Estimated by a model fitted to DFT

Crystal, Space group, Case, Functional, E_b (positive if bound) for (Ge_Si-Mg_Si)[0] formed from Ge_Si[0] + Mg_Si[0] [eV]
diamond cubic silicon, Fd-3m, pair made of a substitutional Ge atom and a substitutional Mg atom, surrogate HSE06 hybrid DFT, 0.31